Machine-learning estimates, not calculations

| Compound | Symmetry | Case | Functional | Remark | Result |
|---|---|---|---|---|---|
| beta-gallium oxide | - | Feᵢ-Naᵢ pair | ML-predicted HSE06 | - | binding energy of the complex for (Feᵢ–Naᵢ)••• formed from Feᵢ•• + Naᵢ• (isolated defects minus complex) -0.57 eV |
| HfO2 | Pca21 | interstitial Co next to interstitial H | ML-estimated HSE06 | shallow levels aren't counted | transition level (4−/2−) above E_v 5.93 eV |
| c-boron nitride | - | Cl_{N}-Oᵢ pair | surrogate HSE06 | - | binding energy of the complex for Fermi level at the conduction band minimum (isolated defects minus complex) 2.41 eV |
| α-quartz silica | - | migration of the bismuth interstitial, net charge 0 | ML-estimated r2SCAN | - | migration barrier 0.58 eV |
| 4H-silicon carbide | No. 186 | Ge_{Si}-Hᵢ pair | ML-estimated HSE06 | - | binding energy of the complex for (Ge_{Si}–Hᵢ)• formed from Ge_{Si}× + Hᵢ• (isolated defects minus complex) 0.14 eV |
| wurtzite gallium nitride | - | Ge_{Ga}-Y_{Ga} pair | ML-HSE06 | - | binding energy of the complex for Fermi level at the valence band maximum (isolated defects minus complex) 0.06 eV |
| alpha-Al2O3 | R-3c | Fe on Al's site next to Nb on Al's site | estimated HSE06 | - | binding energy of the complex for (Fe_{Al}–Nb_{Al})′′′ formed from Fe_{Al}′′ + Nb_{Al}′ (isolated defects minus complex) 0.41 eV |
| c-silicon | - | In_{Si}-Na_{Si} pair | surrogate HSE06 | - | binding energy of the complex for (In_{Si}–Na_{Si})′′ formed from In_{Si}′ + Na_{Si}′ (isolated defects minus complex) 0.44 eV |
| cubic diamond (carbon) | - | O_{C}-Niᵢ pair | ML-HSE06 | - | binding energy of the complex for neutral pair from neutral constituents (isolated defects minus complex) 2.72 eV |
| baddeleyite (zirconia) | - | K_{Zr}-P_{O} pair | estimated HSE06 | shallow levels aren't counted | transition level (2+/4+) above E_v 1.89 eV |
| monoclinic ordered Hf₀.₅Zr₀.₅O₂ | No. 7 | Cu_{Hf}-Ti_{Hf} pair, alloy in an ordered configuration | ML-predicted HSE06 | shallow levels aren't counted | double donor level (+/2+) above E_v 0.45 eV |
| 2H-aluminum nitride | - | Mg_{Al}-Sc_{Al} pair | ML-HSE06 | shallow levels aren't counted | acceptor level (−/0) above E_v 0.72 eV |
| hafnon (hafnium silicate) | - | F_{O}-Sr_{Hf} pair | estimated HSE06 | - | binding energy of the complex for (F_{O}–Sr_{Hf})•• formed from F_{O}• + Sr_{Hf}• (isolated defects minus complex) 0.37 eV |
| SnO2 | P42/mnm | C migration by the interstitial mechanism, rutile, charge -2 | surrogate r2SCAN | - | migration barrier 1.58 eV |
| diamond-cubic germanium | - | Te_{Ge}-Liᵢ pair | ML-estimated HSE06 | - | binding energy of the complex for neutral pair from neutral constituents (isolated defects minus complex) 0.06 eV |
| monoclinic InGaZnO₄ (IGZO) | No. 10 | Ag_{Ga}-Mg_{Ga} pair, alloy in an ordered configuration | estimated HSE06 | - | binding energy of the complex for (Ag_{Ga}–Mg_{Ga})• formed from Ag_{Ga}• + Mg_{Ga}× (isolated defects minus complex) 0.36 eV |